{"compound": "MgRuCuZn", "space_group": "Pmmm", "method": "ML-r²SCAN", "ρλ [×10⁻¹⁶ Ω m²]": 13}
{"compound": "ScGeBiPd4Rh", "space_group": "Pm", "method": "ML-r²SCAN", "interband imaginary permittivity ε″ at 5 eV": 8.5}
{"compound": "Rb3NpPu2Se6", "space_group": "C2/m", "method": "ML-r2SCAN+rVV10", "magnetization [T]": 0.42}
{"compound": "NiV2O6", "space_group": "Pbcn", "method": "ML-r²SCAN", "vibrational Helmholtz energy A_vib at 1000 K [meV/atom]": -170}
{"compound": "MgScCuSe3", "space_group": "P41212", "method": "ML-r2SCAN and r2SCAN+rVV10", "optical birefringence": 0.07}
{"compound": "LiBi3O4Cl2", "space_group": "Amm2", "method": "ML-r2SCAN shifted to the HSE06 gap with spin–orbit coupling", "direct-transition absorption onset at α = 1 × 10⁴ cm⁻¹ [eV]": 3.6}
{"compound": "Ra2I3Cl", "space_group": "C2/m", "method": "ML-r2SCAN+rVV10", "electron effective mass for density of states calculations [mₑ]": 0.6}
{"compound": "Ba3GdIrO6", "space_group": "R-3c", "method": "ML-r2SCAN shifted to the HSE06 gap", "real part of the refractive index at 589 nm with the electric field perpendicular to c": 2.2}